{"compound": "intermetallic Zr₅ScZn₂", "space_group": "I4/mmm", "method": "ML-r²SCAN", "reflectance at 550 nm [%]": 56.2}
{"compound": "intermetallic AlCu₅", "space_group": "C2/m", "method": "ML-r²SCAN", "reflectance at 550 nm [%]": 63.9}
{"compound": "intermetallic Ga₉Co₅Sn₆", "space_group": "R3̄m", "method": "ML-r²SCAN", "reflectance at 550 nm [%]": 56.0}
{"compound": "intermetallic Cr₂GaIr", "space_group": "P3̄m1", "method": "ML-r²SCAN", "reflectance at 550 nm [%]": 53.2}